Surrogate-model predictions

{"formula": "Cc Cu2SnS3(010) on Pbca ZnAs(010)", "xc": "surrogate r2SCAN+rVV10", "work of separation [J/m2]": 0.97}
{"formula": "cubic NbRh3(100) grown on cubic Co2FeSi(110)", "xc": "surrogate r2SCAN+rVV10", "work of separation [J/m2]": 4.91}
{"formula": "monoclinic TaTe2(20-1) grown on cubic Pt(111)", "xc": "surrogate r2SCAN+rVV10", "work of separation [J/m2]": 1.6}
{"formula": "cubic GeTe(100) grown on tetragonal BaCu2O2(001)", "xc": "surrogate r2SCAN+rVV10", "work of separation [J/m2]": 0.93}
{"formula": "P6/mmm LaGa2(0001) on P63/mmc Er(0001)", "xc": "surrogate r2SCAN+rVV10", "work of separation [J/m2]": 3.08}
{"formula": "cubic TiTc(111) grown on cubic NiAl(110)", "xc": "surrogate r2SCAN+rVV10", "work of separation [J/m2]": 3.63}
{"formula": "cubic FeNi3(100) grown on hexagonal TaSi2(0001)", "xc": "surrogate r2SCAN+rVV10", "work of separation [J/m2]": 5.38}
{"formula": "cubic Cs2ZrCl6(110) grown on cubic CdS(110)", "xc": "surrogate r2SCAN+rVV10", "work of separation [J/m2]": 0.18}
{"formula": "Ca(001)/RuB2(210) (ruthenium diboride type)", "xc": "surrogate r2SCAN+rVV10", "remark": "this method has passed no lab check, and failed one on pairs that react", "work of separation [J/m2]": 2.48}
{"formula": "hexagonal VB2(10-11) grown on rhombohedral NiCl2(0001)", "xc": "surrogate r2SCAN+rVV10", "remark": "this method failed a lab check: work of separation", "work of separation [J/m2]": 0.36}
{"formula": "C2/c ZnSiO3(100) on P63/mmc WS2(0001)", "xc": "surrogate r2SCAN+rVV10", "work of separation [J/m2]": 0.41}
{"formula": "tetragonal Hf3Si2(110) grown on monoclinic TaTe2(20-1)", "xc": "surrogate r2SCAN+rVV10", "work of separation [J/m2]": 2.43}